Surrogate-model predictions

ML-HSE06 gives Si on As's site next to interstitial N in zinc-blende GaAs (remark: shallow levels aren't counted) an energy of the 0/-1 transition above the valence band top of 0.94 eV.

estimated HSE06 predicts that a nearest-neighbor pair of a Na interstitial and I substituting for O in ferroelectric orthorhombic HfO2 (remark: shallow levels aren't counted) has a transition level above valence band (+2/0) of 4.86 eV.